# Approximate values from a learned model for possibly hypothetical materials

ML-r2SCAN meta-GGA gives Pt28Ga7In14Mg5 (Pmmm, #47) a solar absorptivity of the opaque material of 35 %.
ML-r2SCAN meta-GGA predicts that dinickel germanide (I4/mmm, #139) has a solar absorptivity of the opaque material of 39 %.
ML-r2SCAN meta-GGA predicts that GaSc2Te (P63/mmc, #194) has a solar absorptivity of the opaque material of 54 %.
ML-r2SCAN+rVV10 gives Tb7As3N2 (Cmmm, #65) a solar absorptivity of the opaque material of 56 %.
ML-r2SCAN meta-GGA gives Sn2TaTcSe4 (P-6m2) a solar absorptivity of the opaque material of 51 %.
ML-r2SCAN meta-GGA predicts that Al2Zn15Mg2 (R-3m, #166) has a solar absorptivity of the opaque material of 20 %.
ML-r2SCAN meta-GGA predicts that Al5V10Si3Mo8IrAu2 (P4/mmm, #123) has a solar absorptivity of the opaque material of 39 %.
ML-r2SCAN meta-GGA gives Pd10Zn2Al9Nb3 (Cmmm, #65) a solar absorptivity of the opaque material of 40 %.